# Predictions of a model fitted to DFT (not first-principles results)

Calculations on PrOCl(001) [P4/nmm]/SrO(100) [Fm-3m], fit 2 with ML-r²SCAN+rVV10 with HSE06 band edges (remark: 4f levels left out) yield a CBO (PrOCl − SrO) of -2.05 eV. Calculations on ScRuSi (P-62m) with ML-r²SCAN yield an interband ε_2 at 0.5 eV of 7.9. Calculations on yttrium gallium platinum telluride (Y₈GaPt₃Te₄) (R-3m, No. 166) with ML-r²SCAN+rVV10 yield a ρ_calc of 7.34 g/cm³. Calculations on Pd12Bi3Ga (P4/mmm) with ML-r²SCAN yield an interband ε_2 at 1.25 eV of 32.6. Calculations on N on O's site in AgAlO2 (P63/mmc) with ML-r²SCAN with HSE06 band edges (remark: further charges may be stable) yield a trap depth E_c − E_t (0/−) of 1.69 eV. Calculations on Eu2Sc2O5 (P-1) with ML-r²SCAN yield a lowest energy among non-FM spin configurations, referenced to FM of -3 meV per magnetic atom. With ML-r²SCAN, we obtain for the Sn-Ag-Ga compound Sn₅Ag₂Ga₂ (C2/m, No. 12) a minimum unscreened ħω_p over polarizations of 4.28 eV. With ML-r²SCAN, we obtain for the Rh-Cu-Ga compound Rh₄CuGa₅ (P4/mmm, No. 123) a reflectivity for light of wavelength 633 nm of 54.6 %.